Surrogate-model predictions

Q: What does surrogate hybrid DFT (HSE06) give for a Li interstitial neighboring a substitutional S impurity in C (Fd-3m, #227) (remark: shallow levels aren't counted)?
A: The transition level above valence band (0/-1) is 4.69 eV.

Task: estimate the estimated hybrid DFT (HSE06) result for a N interstitial neighboring Ga substituting for Zr in monoclinic ZrO2.
Answer: binding energy (positive if they attract) (Ga_Zr(-1) + N_i(-1) → Ga_Zr–N_i(-2)) 0.3 eV

Task: estimate the estimated hybrid DFT (HSE06) result for Zr substituting for Hf neighboring Lu substituting for Hf in o-HfO2 (Pca2_1, #29).
Answer: binding energy (positive if they attract) (between neutral defects) -0.01 eV

Q: What does estimated hybrid DFT (HSE06) give for Lu on Al's site next to a vacancy of N in wurtzite AlN (P63mc)?
A: The binding energy (positive if they attract) (Lu_Al(0) + v_N(+3) → Lu_Al–v_N(+3)) is 0.88 eV.

Task: estimate the ML-predicted DFT (r2SCAN) result for P migration by the vacancy mechanism in TiO2 (I41/amd) (anatase, on O's site, paired with a vacancy of O, charge -1).
Answer: migration barrier 2.88 eV

Q: What does ML-hybrid DFT (HSE06) give for a K interstitial neighboring the O vacancy in alpha-quartz SiO2?
A: The binding energy (positive if they attract) (v_O(0) + K_i(+1) → v_O–K_i(+1)) is 0.15 eV.

Q: What does surrogate hybrid DFT (HSE06) give for a Li interstitial neighboring Ti substituting for B in h-BN (P6_3/mmc, #194) (remark: shallow levels aren't counted)?
A: The transition level above valence band (+1/0) is 3.17 eV.

Q: What does surrogate hybrid DFT (HSE06) give for Zr substituting for Si neighboring C substituting for Si in β-Si3N4?
A: The binding energy (positive if they attract) (Fermi level at the valence band's top) is 1.03 eV.

Task: estimate the estimated hybrid DFT (HSE06) result for the Zn vacancy neighboring Ti substituting for Ga in ZnGaInO4 (P2/m, #10) (an ordered alloy).
Answer: binding energy (positive if they attract) (Ti_Ga(+1) + v_Zn(-2) → Ti_Ga–v_Zn(-1)) 0.98 eV

Task: estimate the ML-predicted hybrid DFT (HSE06) result for Te substituting for O neighboring Ta substituting for Hf in ZrHfO4 (Pc, #7) (an ordered alloy).
Answer: binding energy (positive if they attract) (Fermi level at the conduction band's bottom) 0.72 eV

Q: What does ML-hybrid DFT (HSE06) give for W substituting for Ge neighboring Mg substituting for Ge in α-quartz GeO2?
A: The binding energy (positive if they attract) (between neutral defects) is 4.52 eV.

Q: What does ML-predicted hybrid DFT (HSE06) give for a Ni interstitial neighboring Mg substituting for Si in 4H-SiC?
A: The binding energy (positive if they attract) (Mg_Si(-1) + Ni_i(0) → Mg_Si–Ni_i(-1)) is 1.62 eV.

Q: What does surrogate hybrid DFT (HSE06) give for diffusion of interstitial Mo in zinc-blende InP (F-43m, #216) (singly positive)?
A: The migration barrier is 1.11 eV.

Q: What does surrogate hybrid DFT (HSE06) give for Ag on Si's site next to Hf on Si's site in Si2N2O (Cmc21)?
A: The binding energy (positive if they attract) (Fermi level at the conduction band's bottom) is -1.01 eV.

Q: What does ML-predicted hybrid DFT (HSE06) give for Ta substituting for Al neighboring Si substituting for Al in θ-Al2O3?
A: The binding energy (positive if they attract) (Si_Al(+1) + Ta_Al(0) → Si_Al–Ta_Al(+1)) is 0.26 eV.

Q: What does ML-predicted hybrid DFT (HSE06) give for In substituting for Ga neighboring C substituting for As in zinc-blende GaAs (F-43m, #216)?
A: The binding energy (positive if they attract) (Fermi level at mid-gap) is 0.07 eV.

Task: estimate the ML-hybrid DFT (HSE06) result for the O vacancy neighboring P substituting for Y in C-type Y2O3 (remark: shallow levels aren't counted).
Answer: transition level above valence band (+2/+1) 3.49 eV

Task: estimate the ML-estimated hybrid DFT (HSE06) result for S substituting for Si neighboring B substituting for Ge in zinc-blende SiGe (an ordered alloy) (remark: shallow levels aren't counted).
Answer: transition level above valence band (+1/0) 0.7 eV

Q: What does ML-estimated hybrid DFT (HSE06) give for Cu on Ga's site next to O on As's site in CuAu-I ordered InGaAs2 (P-4m2) (an ordered alloy) (remark: shallow levels aren't counted)?
A: The transition level above valence band (0/-1) is 0.03 eV.

Task: estimate the ML-hybrid DFT (HSE06) result for a Cu interstitial neighboring P substituting for Ti in tetragonal TiSrO3 (I4/mcm, #140) (remark: shallow levels aren't counted).
Answer: transition level above valence band (+2/0) 3.2 eV

Task: estimate the ML-predicted hybrid DFT (HSE06) result for S migration by the vacancy mechanism in CdTe (F-43m) (zinc-blende, on Te's site, paired with a vacancy of Te, charge +2).
Answer: migration barrier 1.39 eV

Q: What does estimated hybrid DFT (HSE06) give for Lu substituting for Ga neighboring Ca substituting for Ga in β-Ga2O3 (C2/m, #12)?
A: The binding energy (positive if they attract) (Fermi level at mid-gap) is 0.02 eV.

Q: What does ML-hybrid DFT (HSE06) give for a substitutional Zn impurity neighboring a substitutional Sb impurity in Si-I?
A: The binding energy (positive if they attract) (Sb_Si(+1) + Zn_Si(-2) → Sb_Si–Zn_Si(-1)) is 1.2 eV.

Task: estimate the surrogate hybrid DFT (HSE06) result for S substituting for O neighboring Al substituting for La in A-La2O3 (remark: shallow levels aren't counted).
Answer: transition level above valence band (+2/0) 2.12 eV